Estimates, from a fitted model

ML-estimated energy gap [eV]:
Sn0.7V0.3S2: 1.03
Ru0.94Pt0.06Se2: 0.80
K4MgAs2: 1.13
RbBiSe0.2S1.8: 1.17
PI3Cl2O11: 3.14
LaSe0.1S1.9: 2.36
TaCu0.09Ag2.91Se4 [P-43m]: 2.26
Mg4As2I3: 2.44
BrMg2N: 3.70
Ag6ClPSe5: 1.59
Ca4O12Ta2W: 3.83
CuBr2S0.18O5.82: 2.78
Rb0.85Cs0.15CuZrS3: 1.45
Ge2As2O9: 4.84
B6Ge16O51Zn10: 4.87
Cs2I6K2Pb: 2.95